Q: What does ML-r²SCAN give for Sm2Be2SiO7 (space group P21/c)?
A: The formation enthalpy is -3.40 eV per atom.

Task: estimate the ML-r²SCAN result for alpha-Na2NpO4.
Answer: formation enthalpy -2.68 eV per atom

Q: What does ML-r2SCAN+rVV10 give for orthorhombic HC (space group Pmma)?
A: The formation enthalpy is 0.01 eV per atom.

Q: What does ML-r2SCAN+rVV10 give for monoclinic Co2 Cr1 I2 Sb4 (space group C2/m)?
A: The formation enthalpy is -0.15 eV per atom.